formula & method & smallest cross-interface atomic separation [Å] \\
\hline
monoclinic AlWO4(20-1)/rhombohedral RbSmSe2(0001) stack & ML-r2SCAN+rVV10 & 2.87 \\
cubic cadmium sulfide (110)/cubic Ca3SnO(110) stack & ML-r2SCAN+rVV10 & 2.61 \\
Pm-3n Nb3Pt(100) on R-3c Al2O3(01-12), fit 4 & ML-r2SCAN+rVV10 & 2.11 \\
rhombohedral antimony(0001)/trigonal BaMg2Sb2(0001) stack & ML-r2SCAN+rVV10 & 2.99 \\
bcc lithium(100)/rhombohedral NaScO2(10-14) stack & ML-r2SCAN+rVV10 & 1.89 \\
R-3m CsICl2(01-12) on F-43m GaAs(111)B, fit 2 & ML-r2SCAN+rVV10 & 2.23 \\
cubic strontium selenide (100)/monoclinic Ba3As14(010) stack & ML-r2SCAN+rVV10 & 3.03 \\
rhombohedral B13C2(0001)/zinc-blende aluminum antimonide (110) stack & ML-r2SCAN+rVV10 & 2.09 \\